Machine-learning estimates, not calculations

compound, space group, case, functional, remark, result
α-quartz germania, "P3₁21, No. 152", vanadium interstitial complexed with a Nb-on-Ge substitution, ML-predicted HSE06, shallow levels aren't counted, (1+/0) defect level below the bottom of the conduction band 1.32 eV
baddeleyite-type hafnia, -, W–As defect pair (WHf–AsO), ML-predicted HSE06, shallow levels aren't counted, (3+/1+) defect level below the bottom of the conduction band 4 eV
diamond (carbon), -, vanadium interstitial complexed with substitutional Zr, surrogate HSE06, shallow levels aren't counted, (1+/0) defect level below the bottom of the conduction band 1.87 eV
α-aluminum oxide, "R3̄c, No. 167", Fe–B defect pair (FeAl–BAl), ML-estimated HSE06, shallow levels aren't counted, (0/1-) defect level below the bottom of the conduction band 3.93 eV